Estimates, from a fitted model

For each compound: ML-estimated volume per atom V₀ [Å³]; ML-estimated Debye characteristic temperature [K]
Cl6 K2 Sb2 = 31 170
Br15 Ga2 Tb10 = 30 180
AgAsN4I6O2F6 = 24 120
Al1 F1 O4 Si1 Zn1 = 10.3 630
Cu3Sb0.88Sn0.12S4 = 19.6 300
Cu2 Mg1 O6 Sm2 = 11.7 430
NaPdCuF7 = 12.7 280
hexagonal Cd2 Ti1 (P6/mmm) = 19.5 250
La3 O9 Os1 V1 = 13.2 370
RbBa2Nb3O10 = 15.0 380
TaPO4 (P2/c) = 12.6 390
Nd3Ga4Cl = 23 280
C6 Cr1 Cs2 N6 Na1 = 20 210
Ca1 Ga2 Sb2 = 27 250
Sc4Se2SN2 = 18.2 370
B1 F6 O2 = 13.3 210
KTe2H3O6 (Pc) = 13.7 250
B4 Ca3 Li6 O12 = 10.3 580
Ba3 Cl1 La8 Lu1 O16 = 17.7 340
Yb2Sb12Fe3S24 = 23 230
CaNa2O1.94S0.06 = 14.2 540
GdYGe2S7 (C2) = 23 270
F16 Mn3 Rb1 Sr2 V1 = 14.3 330
Cs1 H5 S1 Se2 Si1 = 20 160